# Learned estimates of DFT results for known or invented materials (not first-principles results)

Compound; Symmetry; Case; Theory; Isotope-pure κph at T = 300 K, averaged over directions (BTE, r2SCAN) [W/(m K)]
K6Cu4GeP6O24; P-1; temperature: 300; ML-r²SCAN; 0.96